Neural-network predictions for real and hypothetical materials.

ML-r²SCAN+rVV10 with HSE06 band edges gives a Sc_V center in vanadia (V2O5) [Pmmn, orthorhombic] (in the growth that favours it most) (remark: further charges may be stable) a defect formation enthalpy with the Fermi energy at midgap of 3.2 eV.